ML estimates for materials that may not exist (not calculations):

Calculations on TiAl3 on Si(111) with ML-r2SCAN with HSE06 band edges (remark: this method failed a lab check) yield an n-type Schottky barrier height of 0.42 eV.
With ML-r2SCAN with HSE06 band edges, we obtain for Ti2Cu3 on Si(001) (remark: this method failed a lab check) an n-type Schottky barrier height of 0.34 eV.
Calculations on NbCrN deposited on AlGaSb<sub>2</sub> (001) with ML-r2SCAN with HSE06 band edges (remark: this method failed a lab check) yield an n-type Schottky barrier height of 0.48 eV.
Calculations on Hf5Si3 on Si(111), with segregated P with ML-r2SCAN with HSE06 band edges (remark: this method failed a lab check) yield an n-type Schottky barrier height of 0.41 eV.
With ML-r2SCAN with HSE06 band edges, we obtain for TiNi deposited on InGaP<sub>2</sub> (001) (remark: this method failed a lab check) an n-type Schottky barrier height of 0.69 eV.
With ML-r2SCAN with HSE06 band edges, we obtain for Zr2Rh on GaAs(001) (remark: this method failed a lab check) an n-type Schottky barrier height of 0.47 eV.
With ML-r2SCAN with HSE06 band edges, we obtain for LaIr<sub>5</sub> deposited on Si (110), with Er segregated at the interface (remark: this method failed a lab check; 4f levels left out) an n-type Schottky barrier height of 0.50 eV.
With ML-r2SCAN with HSE06 band edges, we obtain for NbC deposited on ZnO (0001) (remark: this method failed a lab check) an n-type Schottky barrier height of -0.29 eV.